Note: every value here is a machine-learned estimate of the named method's result; none was calculated or measured. Some random noise has been added.

Going by estimated r2SCAN, the segregation energy per dopant atom for Bi substituting for Ge at the interface between Sc3Si5 (AlB2 type with ordered vacancies) and Ge(001) (remark: an idealized interface) should be -1.34 eV.
Note that the estimated r2SCAN bulk-to-interface segregation energy for the B interstitial where CaSi (CrB type) meets Si(110) (remark: an idealized interface) is about -1.3 eV.
Checked the estimated r2SCAN segregation energy (negative when the best interface site is more stable than a site inside the semiconductor) for CaGe on Si(110) with an interstitial Li atom at the interface (remark: an idealized interface) and got -0.46 eV.
If estimated r2SCAN is used for an interface between HfOs (relaxed from COD 1523505) and Si(110) containing an interstitial F atom (remark: an idealized interface), the resulting segregation energy (best interface site versus semiconductor bulk, negative values favour pile-up) is -1.5 eV.
